Machine-learning estimates, not calculations

Within estimated HSE06, the Mg_Be substitutional defect immediately neighbouring one K atom in an interstitial position in wurtzite BeO (P63mc) is found to have a E_B (neutral) of 0.84 eV.
The Sc_C-Li_i complex in diamond was studied in surrogate HSE06, where its binding energy with pair and constituents neutral equals 5.6 eV.